Task: estimate the ML-DFT-r2SCAN result for Ba3SrMg2C4O14 (space group Cm) (at 300 K).
Answer: 90% thermal conductivity accumulation frequency 152 cm⁻¹

Q: What does ML-DFT-r2SCAN give for ScInH2O4 (space group P1) (at 300 K)?
A: The 90% thermal conductivity accumulation frequency is 161 cm⁻¹.

Task: estimate the ML-DFT-r2SCAN result for Ba₂Bi₂O₅ (space group No. 14) (at 300 K).
Answer: 90% thermal conductivity accumulation frequency 293 cm⁻¹

Task: estimate the ML-r²SCAN+rVV10 result for MgSb4Se7 (space group P-3m1) (at 300 K).
Answer: 90% thermal conductivity accumulation frequency 112 cm⁻¹

Task: estimate the ML-r²SCAN+rVV10 result for Ca₃TiO₅ (space group No. 140) (at 300 K).
Answer: 90% thermal conductivity accumulation frequency 305 cm⁻¹

Q: What does ML-DFT-r2SCAN give for gallium niobate (space group No. 13) (at 300 K)?
A: The 90% thermal conductivity accumulation frequency is 266 cm⁻¹.

Task: estimate the ML-DFT-r2SCAN result for SbAsSeS₂ (space group No. 4) (at 300 K).
Answer: 90% thermal conductivity accumulation frequency 80 cm⁻¹

Q: What does ML-r²SCAN+rVV10 give for YPaS₄ (space group No. 12) (at 300 K)?
A: The 90% thermal conductivity accumulation frequency is 111 cm⁻¹.

Task: estimate the ML-DFT-r2SCAN result for HfRuSe₄ (space group No. 14) (at 300 K).
Answer: 90% thermal conductivity accumulation frequency 118 cm⁻¹

Q: What does ML-DFT-r2SCAN give for Ca₂Fe₃O₃S₂ (space group No. 55) (at 300 K)?
A: The 90% thermal conductivity accumulation frequency is 259 cm⁻¹.

Task: estimate the ML-DFT-r2SCAN result for La₃BS₆ (space group No. 36) (at 300 K).
Answer: 90% thermal conductivity accumulation frequency 88 cm⁻¹

Task: estimate the ML-DFT-r2SCAN result for Na3Pr(CO3)3 (space group P-4m2) (at 300 K).
Answer: 90% thermal conductivity accumulation frequency 173 cm⁻¹